These calculated values have been blurred a little, so none is exact

Q: What does approximate HSE06 give for a nearest-neighbor pair of the Hf vacancy and Nb replacing a Hf atom in monoclinic HfO2 (remark: the host may rearrange around Nb_Hf–v_Hf(+1); Nb_Hf–v_Hf can rearrange into a lower defect; v_Hf(+1) can rearrange into a lower defect; the host may rearrange around v_Hf(+1); a lower state of v_Hf(+1) may be missing)?
A: The binding energy (positive if they attract) (Fermi level at the host's own trapped hole's level) is -0.25 eV.